Neural-network predictions for real and hypothetical materials (not calculations):

Task: estimate the ML-r2SCAN+rVV10 result for C14H28MnN6O4S2 [P-1].
Answer: conduction-band effective mass 8.0 mₑ

Q: What does ML-r2SCAN+rVV10 give for C10H20Cl8S4 [P-1]?
A: The conduction-band effective mass is 3.7 mₑ.

Q: What does ML-r2SCAN give for lithium tetrafluoroantimonate [P2$_1$3]?
A: The conduction-band effective mass is 3.0 mₑ.

Q: What does ML-r2SCAN+rVV10 give for CdGa$_6$Te$_8$I$_2$F$_2$ [P$\bar{1}$]?
A: The conduction-band effective mass is 0.39 mₑ.

Q: What does ML-r2SCAN+rVV10 give for RbZnPuSe3 [Pm]?
A: The conduction-band effective mass is 11.4 mₑ.

Task: estimate the ML-r2SCAN result for Y3ONSe2 [C2/m].
Answer: conduction-band effective mass 1.01 mₑ

Task: estimate the ML-r2SCAN+U result for GaAlZnF$_6$ [P312].
Answer: conduction-band effective mass 0.83 mₑ

Task: estimate the ML-r2SCAN+rVV10 result for C$_4$H$_4$N$_4$O$_2$Zn [P2$_1$/c].
Answer: conduction-band effective mass 7.1 mₑ

Q: What does ML-r2SCAN give for LiRhS2 [R-3m]?
A: The conduction-band effective mass is 0.49 mₑ.

Q: What does ML-r2SCAN give for Hf$_2$Ga$_4$Cu$_2$GeO$_9$ [Fdd2]?
A: The conduction-band effective mass is 0.56 mₑ.

Task: estimate the ML-r2SCAN+U result for KMgNiF6 [P-31c].
Answer: conduction-band effective mass 36 mₑ

Q: What does ML-r2SCAN give for Zn$_2$Ta$_2$O$_7$ [C2/m]?
A: The conduction-band effective mass is 1.22 mₑ.

Q: What does ML-r2SCAN+rVV10 give for Zn5TeSe4 [P3m1]?
A: The conduction-band effective mass is 0.144 mₑ.

Q: What does ML-r2SCAN give for Hg8Cd7PtO16 [C2/m]?
A: The conduction-band effective mass is 0.57 mₑ.

Task: estimate the ML-r2SCAN+rVV10 result for Eu2I3At [P3m1].
Answer: conduction-band effective mass 0.66 mₑ

Task: estimate the ML-r2SCAN+rVV10 result for AtH$_{22}$C$_{30}$ClO$_8$ [C2].
Answer: conduction-band effective mass 11.1 mₑ

Q: What does ML-r2SCAN give for TlAlSiO$_4$ [P6$_3$]?
A: The conduction-band effective mass is 0.85 mₑ.

Task: estimate the ML-r2SCAN+rVV10 result for AgBF4 [I-4].
Answer: conduction-band effective mass 0.70 mₑ

Q: What does ML-r2SCAN give for HgSi$_2$ [P4$_3$2$_1$2]?
A: The conduction-band effective mass is 0.239 mₑ.

Task: estimate the ML-r2SCAN+rVV10 result for Cs$_2$KPuBr$_6$ [Fm$\bar{3}$m].
Answer: conduction-band effective mass 21.3 mₑ

Task: estimate the ML-r2SCAN+U result for Cu$_6$B$_{12}$O$_{25}$ [P1].
Answer: conduction-band effective mass 12.6 mₑ

Q: What does ML-r2SCAN give for La$_2$PdS$_5$ [Pc]?
A: The conduction-band effective mass is 0.99 mₑ.

Q: What does ML-r2SCAN give for Na$_{12}$SrCaGe$_3$S$_{14}$ [P6$_3$mc]?
A: The conduction-band effective mass is 0.49 mₑ.

Q: What does ML-r2SCAN+U+rVV10 give for Co$_2$IBr$_3$ [P222$_1$]?
A: The conduction-band effective mass is 18.4 mₑ.

Task: estimate the ML-r2SCAN+U result for Na$_8$Mo$_4$Br$_5$F$_{15}$ [P$\bar{1}$].
Answer: conduction-band effective mass 3.3 mₑ

Q: What does ML-r2SCAN+U give for Rb$_2$NiPdCl$_6$ [Fm$\bar{3}$m]?
A: The conduction-band effective mass is 0.64 mₑ.

Task: estimate the ML-r2SCAN+U result for YMn3In6Co4O21 [C2].
Answer: conduction-band effective mass 2.56 mₑ

Task: estimate the ML-r2SCAN result for In$_5$HgBi$_5$O$_{16}$ [R3m].
Answer: conduction-band effective mass 1.02 mₑ

Q: What does ML-r2SCAN+rVV10 give for C10H10I2N2O8 [P21/c]?
A: The conduction-band effective mass is 3.7 mₑ.

Task: estimate the ML-r2SCAN result for Na$_3$Li$_3$Ge$_2$F$_{14}$ [C2/m].
Answer: conduction-band effective mass 0.74 mₑ

Task: estimate the ML-r2SCAN+rVV10 result for Al$_3$Ga$_3$Bi$_2$Te$_{12}$ [P2$_1$].
Answer: conduction-band effective mass 0.65 mₑ

Task: estimate the ML-r2SCAN+rVV10 result for Fr$_2$FePoAsO$_7$ [C2].
Answer: conduction-band effective mass 4.2 mₑ